Crystal & Symmetry & System & Theory & Median MFP of heat-carrying phonons [nm] \\
\hline
CsClO & I4/mmm & at 300 K & ML-r2SCAN+rVV10 & 9 \\
InBr$_3$O$_9$ & P6$_3$ & calculated at 300 K & ML-DFT (r2SCAN) & 10 \\
UCsPo$_2$ & P6$_3$/mmc & calculated at 300 K & ML-r2SCAN+rVV10 & 16 \\
AlGaSe$_3$ & Pnma & calculated at 300 K & ML-r2SCAN+rVV10 & 69 \\
AlSr$_3$Sb$_3$ & Cmce & calculated at 300 K & ML-r2SCAN+rVV10 & 29 \\
C$_8$H$_5$Cl$_2$NO & P2$_1$/c & calculated at 300 K & ML-r2SCAN+rVV10 & 11 \\
CdPtIrO6 & P-31c & at 300 K & ML-DFT (r2SCAN) & 36 \\
VON & P2$_1$/c & calculated at 300 K & ML-DFT (r2SCAN) & 28 \\
MoGaYO$_6$ & P2$_1$ & calculated at 300 K & ML-DFT (r2SCAN) & 20 \\
Cr$_2$AlInO$_6$ & R3 & calculated at 300 K & ML-r2SCAN+U & 124 \\
CaCo$_3$C$_4$O$_{12}$ & R32 & calculated at 300 K & ML-r2SCAN+U & 7 \\
ScAgBaS$_3$ & Cmcm & calculated at 300 K & ML-DFT (r2SCAN) & 14 \\
CaMg24Zn3Ni4O32 & I4/mmm & at 300 K & ML-r2SCAN+U & 239 \\
monoclinic Bi$_2$AlS$_4$Cl & No. 12 & at 300 K & ML-r2SCAN+rVV10 & 8 \\
Ti$_2$Cs$_3$ON$_3$ & Pnma & calculated at 300 K & ML-DFT (r2SCAN) & 4 \\
B$_2$NiGeO$_6$ & C2/c & calculated at 300 K & ML-r2SCAN+U & 74 \\